Estimates, from a fitted model

ML-estimated band gap [electron volts]:
Cs2Cd0.1Hg5.9S7: 1.62
PbSe2Br12: 2.23
Bi0.0052Te0.755Zn0.986Sb0.2538: 1.50
Gd2MnHgS5 (space group I4/mcm): 1.67
Na4Si2Hg2Sb2S11: 2.54
PbCu0.8In5.2Te10: 0.69
TlAsAuS3: 1.86
Zr0.98Hf0.02S2: 1.81
BaCd2Hg2Se5: 1.52
Li14Zr3Rb2O14: 5.49
Al0.9Ga0.1N: 5.67
CrAg(PO3)2 (space group P2/c): 2.61
ZnCd3(SCl2)2: 3.27
TmMn3Nb2FeO11: 1.74
Sr3Bi(AsO4)3: 3.55
Ca3Ho2(AsSe4)4: 1.46
SrBe2Bi2: 0.33
SiAgHgS3: 2.37
Zr0.33Ti0.67Se2: 0.18
SrHf0.85Sn0.15O3 (space group Pm-3m): 5.58
BaSiIn2S6 (space group R3): 3.08
Al2HgTe4: 1.79
FeBrO: 2.30
Tb2Ni2Se2O3: 0.91